NbY–alumina interface by ML-r2SCAN (remark: a learned potential made the glass) -> unrelaxed work of adhesion 3.54 J/m^2
Cr3Ru–hafnium oxide interface, interfacial oxygen 2 nm⁻² by ML-r2SCAN (remark: a learned potential made the glass) -> unrelaxed work of adhesion 2.94 J/m^2
CrZr–zirconia interface by ML-r2SCAN (remark: a learned potential made the glass) -> unrelaxed work of adhesion 3.91 J/m^2
crystalline Ta3HfN4 on amorphous Al2O3 by ML-r2SCAN (remark: a learned potential made the glass) -> unrelaxed work of adhesion 1.04 J/m^2